Learned estimates of DFT results for materials that may not exist (not simulated directly)

Task: estimate the ML-r2SCAN meta-GGA result for W4Pt5Cu (space group P4/mmm).
Answer: Drude plasma energy ħΩ_p 5.45 eV

Q: What does ML-r2SCAN+rVV10 give for monoclinic Ca8P5 (space group #12)?
A: The Drude plasma energy ħΩ_p is 0.80 eV.